According to ML-HSE06, cadmium substituting for aluminum (Cd_Al) in FrAl₅S₈ (space group #12) (remark: further charges may be stable) has an acceptor level (0/-) above Ev of 0.4 eV.
At the ML-r2SCAN level, the interface between Hf₃V and amorphous Al₂O₃, with 2 O/nm² at the interface (remark: a learned potential made the glass) shows an unrelaxed interfacial separation energy per unit area of 3.6 J/m^2.
According to ML-HSE06 + spin-orbit coupling, the Ga₀.₁₈₇₅In₀.₈₁₂₅As/Mg₀.₈₇₅Hg₀.₁₂₅Te heterojunction on InAs(001) (remark: this method failed a lab check) has a valence band offset Ev(first layer) − Ev(second layer) of 0.5 eV.
At the ML-r2SCAN with HSE06 band edges level, interstitial niobium (Nbᵢ) in monoclinic SrNb₂O₆ (in the growth that favours it most) (remark: further charges may be stable) shows a defect formation energy E^f for a mid-gap Fermi level of -2.7 eV.
According to ML-r2SCAN, Ag and Ni on each other's sites in AgNi5As (space group P4/mmm) (charge: 0) has a ΔE for site exchange of a nearby atom pair of -0.1 eV.
According to ML-r2SCAN, Ir3Zn2Al (space group P-3m1) has a plasma energy ħω_p of 7.3 eV.
According to ML-r2SCAN+rVV10, glassy Mg₀.₆₂Sn₀.₁₇In₀.₁₁Zn₀.₁O₁.₂₂₅ (remark: a learned potential made the glass) has a ΔEf of -2.4 eV atom⁻¹.
According to ML-r2SCAN+rVV10, glassy As₂₂In₁₆S₆₂ (remark: a learned potential made the glass) has a ΔEf of -0.3 eV atom⁻¹.